Machine-learning estimates, not calculations

body-centered cubic Ta(110)/rhombohedral Ga3PO7(11-20) junction / ML-predicted r²SCAN+rVV10 (remark: this method failed a lab check: work of separation) / interface separation energy 3.28 J/m^2
cubic Ir(111)/cubic TiRu(100) junction / ML-predicted r²SCAN+rVV10 / interface separation energy 5.85 J/m^2
tetragonal TiSb2(110)/orthorhombic FeAl3Si2(100) junction / ML-predicted r²SCAN+rVV10 / interface separation energy 2.22 J/m^2
body-centered cubic Ta(110)/tetragonal HfH2(101) junction / ML-predicted r²SCAN+rVV10 / interface separation energy 3.78 J/m^2